Surrogate-model predictions

Within ML-estimated r²SCAN+rVV10, R-3m GaGeTe(0001) on C2/m As2Te3(100) is found to have an interfacial work of separation of 0.19 J m-2.